Machine-learning estimates, not calculations

## F-43m AlP(110) on P-4m2 Ga2AsP(001) [zincblende (100)]
ML-estimated r2SCAN+rVV10 results
W_sep: 1.2 J/m²

## Re(10-11) (P63/mmc) on TiAlN2(001) (P4/mmm) [rock salt (100)]
ML-estimated r2SCAN+rVV10 results
W_sep: 3.8 J/m²

## MgAl2O4(110) (Fd-3m) on LaInO3(100) (Pnma)
ML-estimated r2SCAN+rVV10 results
W_sep: 2.3 J/m²

## Pd7Se4(010) (P21212) on Cu3Au(100) (Pm-3m)
ML-estimated r2SCAN+rVV10 results
W_sep: 2.7 J/m²

## Ir(111) (Fm-3m) on Ag2BaGeS4(110) (I-42m)
ML-estimated r2SCAN+rVV10 results
remark: this method failed a lab check: work of separation
W_sep: 1.7 J/m²

## Pm-3m TbZn(110) on Pm-3m ScRh3(100)
ML-estimated r2SCAN+rVV10 results
W_sep: 4.1 J/m²

## ZrH2(101) (I4/mmm) on NbN(10-10) (P-6m2)
ML-estimated r2SCAN+rVV10 results
W_sep: 2.9 J/m²

## TiH2(112) (I4/mmm) on SrTe(100) (Fm-3m)
ML-estimated r2SCAN+rVV10 results
remark: this method failed a lab check: work of separation
W_sep: 0.9 J/m²

## P42/mnm TaO2(100) on Pm-3m NbO(100)
ML-estimated r2SCAN+rVV10 results
W_sep: 2.2 J/m²

## Nb3Al2C(100) (P4132) on Ru(0001) (P63/mmc)
ML-estimated r2SCAN+rVV10 results
W_sep: 4.6 J/m²

## Ag(001)–Ta-ended TaN(10−11) (tungsten carbide type) interface
ML-estimated r2SCAN+rVV10 results
remark: this method has passed no lab check, and failed one on pairs that react
W_sep: 2.8 J/m²

## Fm-3m DyH2(111) on P-3m1 HfSe2(0001)
ML-estimated r2SCAN+rVV10 results
remark: this method failed a lab check: work of separation
W_sep: 1.2 J/m²

## TaNi3(010) (Pmmn) on Pd16S7(110) (I-43m)
ML-estimated r2SCAN+rVV10 results
W_sep: 4.1 J/m²

## Ta(100) (Im-3m) on SrMoO4(001) (I41/a)
ML-estimated r2SCAN+rVV10 results
remark: this method failed a lab check: work of separation
W_sep: 1.9 J/m²

## FeNi3(100) (Pm-3m) on YNiSb(110) (F-43m)
ML-estimated r2SCAN+rVV10 results
remark: this method failed a lab check: work of separation
W_sep: 3.1 J/m²

## HoMg(100) (Pm-3m) on Gd3GaO6(110) (Cmc21)
ML-estimated r2SCAN+rVV10 results
remark: this method failed a lab check: work of separation
W_sep: 2 J/m²

## Pm-3n Mo3Ga(100) on Fm-3m Ag(111)
ML-estimated r2SCAN+rVV10 results
W_sep: 2.8 J/m²

## Pa(110) (I4/mmm) on Zr3Si(100) (P42/n)
ML-estimated r2SCAN+rVV10 results
W_sep: 3.4 J/m²

## Al(111)–SiC(110) (zinc blende type) interface
ML-estimated r2SCAN+rVV10 results
remark: this method failed its lab check
W_sep: 2.6 J/m²

## P63/mmc BaAgP(0001) on P63/mmc Na3Sb(0001)
ML-estimated r2SCAN+rVV10 results
W_sep: 1 J/m²

## Ba3GeO(010) (Pnma) on NaCl(100) (Fm-3m)
ML-estimated r2SCAN+rVV10 results
W_sep: 0.4 J/m²

## ScPt3(111) (Pm-3m) on Pt3Si(110) (C2/m)
ML-estimated r2SCAN+rVV10 results
W_sep: 4 J/m²

## PdHg(101) (P4/mmm) on B13C2(01-15) (R-3m)
ML-estimated r2SCAN+rVV10 results
W_sep: 2.2 J/m²

## BaNbO3(100) (Pm-3m) on PtGe2(101) (Pnnm)
ML-estimated r2SCAN+rVV10 results
W_sep: 1.6 J/m²

## TiN(100) (Fm-3m) on Ni2B(101) (I4/mcm)
ML-estimated r2SCAN+rVV10 results
W_sep: 2.4 J/m²

## Cmcm VB(010) on P4/mmm MnPt(101)
ML-estimated r2SCAN+rVV10 results
W_sep: 4.5 J/m²

## NdTe(100) (Fm-3m) on VP(10-10) (P63/mmc)
ML-estimated r2SCAN+rVV10 results
W_sep: 1.4 J/m²

## LaRh(010) (Cmcm) on KF(100) (Fm-3m)
ML-estimated r2SCAN+rVV10 results
remark: this method failed a lab check: work of separation
W_sep: 0.3 J/m²

## Pbam Ru5Si3(100) on P4/nmm ZrSiSe(001)
ML-estimated r2SCAN+rVV10 results
W_sep: 1.6 J/m²

## Fdd2 Ag2O3(010) on F-43m BP(110)
ML-estimated r2SCAN+rVV10 results
W_sep: 4.8 J/m²

## Hf2S(0001) (P63/mmc) on HfMo2(100) (Fd-3m)
ML-estimated r2SCAN+rVV10 results
W_sep: 4.2 J/m²

## YH2(111) (Fm-3m) on AlTi4N3(0001) (P63/mmc)
ML-estimated r2SCAN+rVV10 results
W_sep: 2.4 J/m²